Estimates for ideal, clean interfaces

{"compound": "tetragonal SrHCl(001) on cubic AlSb(100)", "method": "surrogate r²SCAN+rVV10", "separation work [J/m^2]": 0.2}
{"compound": "rutile-type IrO₂(100) on orthorhombic CuSe₂(101)", "method": "surrogate r²SCAN+rVV10", "separation work [J/m^2]": 1.19}
{"compound": "CrB-type NiB(110) on cubic ScSe(100)", "method": "surrogate r²SCAN+rVV10", "separation work [J/m^2]": 2.6}
{"compound": "orthorhombic PtSi(011) on trigonal MgAl₂C₂(0001)", "method": "surrogate r²SCAN+rVV10", "remark": "this method failed a lab check: work of separation", "separation work [J/m^2]": 2.22}
{"compound": "hexagonal Zr₅Al₃C(101̄1) on tetragonal ZrH₂(112)", "method": "surrogate r²SCAN+rVV10", "separation work [J/m^2]": 2.43}
{"compound": "hexagonal Al₅C₃N(0001) on hexagonal CuScO₂(101̄0)", "method": "surrogate r²SCAN+rVV10", "separation work [J/m^2]": 0.85}
{"compound": "β-Co(100) on cubic Cu₃VS₄(100)", "method": "surrogate r²SCAN+rVV10", "remark": "this method failed a lab check: work of separation", "separation work [J/m^2]": 1.84}
{"compound": "tetragonal BaTiO₃(110) on perovskite KTaO₃(110)", "method": "surrogate r²SCAN+rVV10", "separation work [J/m^2]": 2.92}
{"compound": "Pm-3m TiRe(100) on Pnma Nb2C(201)", "method": "surrogate r²SCAN+rVV10", "separation work [J/m^2]": 6.56}
{"compound": "tetragonal FePt(101) on tetragonal Ta₅Ge₃(110)", "method": "surrogate r²SCAN+rVV10", "separation work [J/m^2]": 3.95}
{"compound": "orthorhombic GdScO₃(100) on cubic La₂O₃(110)", "method": "surrogate r²SCAN+rVV10", "separation work [J/m^2]": 1.47}
{"compound": "I4/mmm In(101) on Fm-3m ThO2(111)", "method": "surrogate r²SCAN+rVV10", "remark": "this method failed a lab check: work of separation", "separation work [J/m^2]": 0.61}
{"compound": "B2 ThTe(110) on orthorhombic HfGeTe₄(010)", "method": "surrogate r²SCAN+rVV10", "remark": "this method failed a lab check: work of separation", "separation work [J/m^2]": 0.92}
{"compound": "Li(110) in contact with TiSi₂(001) (C49 structure)", "method": "surrogate r²SCAN+rVV10", "remark": "this method has passed no lab check, and failed one on pairs that react", "ideal work of separation (W_sep) [J/m^2]": 1.85}
{"compound": "orthorhombic YSi(010) on α-W(100)", "method": "surrogate r²SCAN+rVV10", "separation work [J/m^2]": 3.07}
{"compound": "I4/mmm TaNi2(110) on Im-3m Li(110)", "method": "surrogate r²SCAN+rVV10", "separation work [J/m^2]": 2.14}
{"compound": "Fd-3m YRh2(110) on Im-3m Cr(110)", "method": "surrogate r²SCAN+rVV10", "separation work [J/m^2]": 4.11}
{"compound": "I4/mcm W2B(001) on I4/mmm Pt2Si(100)", "method": "surrogate r²SCAN+rVV10", "separation work [J/m^2]": 4.74}
{"compound": "tetragonal Mo₂N(001) on cubic HoTe(100)", "method": "surrogate r²SCAN+rVV10", "separation work [J/m^2]": 2.34}
{"compound": "fcc Cu(110) on orthorhombic BaCO₃(001)", "method": "surrogate r²SCAN+rVV10", "remark": "this method failed a lab check: work of separation", "separation work [J/m^2]": 0.5}
{"compound": "Fm-3m DyH2(111) on Cmcm FeAl6(001)", "method": "surrogate r²SCAN+rVV10", "separation work [J/m^2]": 1.82}
{"compound": "tetragonal SrHCl(001) on α-NdB₃O₆(101̄)", "method": "surrogate r²SCAN+rVV10", "separation work [J/m^2]": 0.32}
{"compound": "Fddd TiSi2(111) on R-3m RbSmS2(11-20)", "method": "surrogate r²SCAN+rVV10", "remark": "this method failed a lab check: work of separation", "separation work [J/m^2]": 0.84}
{"compound": "matlockite-type BaHCl(001) on cubic ZrO₂(111)", "method": "surrogate r²SCAN+rVV10", "separation work [J/m^2]": 0.39}